Machine-learning estimates, not calculations

tetragonal Ba2ZnN2(101)/tetragonal zirconia(100) stack | estimated r2SCAN+rVV10 | W_sep: 0.97 J/m^2
cubic Cu15Si4(100)/cubic hafnium carbide (100) stack | estimated r2SCAN+rVV10 | W_sep: 2.46 J/m^2